Machine-learning estimates for possibly hypothetical materials

Calculations on Ba2GaO3Cl (P4/nmm) with ML-HSE06 yield an optical permittivity ε_opt of 3.63.

With ML-r2SCAN, we obtain for Cd8Ga7SbP8S8 (P1) a r2SCAN electronic dielectric constant of 8.00.

Calculations on ZnSnWO6 (P42nm) with ML-r2SCAN yield a r2SCAN electronic dielectric constant of 5.07.

Calculations on LaY17Bi6O36 (P1) with ML-HSE06 yield an optical permittivity ε_opt of 4.03.